1. MnSb2Te4 (I4/mcm): ML-DFT-r2SCAN estimated band gap volume deformation potential 2.12 eV
2. K6Ta3Nb3O12(LaO3)4 (P-62m): ML-DFT-r2SCAN estimated minimum direct band gap 3.14 eV
3. CaIr5Si2 (Immm): ML-DFT-r2SCAN plasmonic figure of merit −ε′/ε″ at 633 nm 0.14
4. Fe7In8 (P4/mmm): ML-DFT-r2SCAN abs(P(EF)) 17.6 %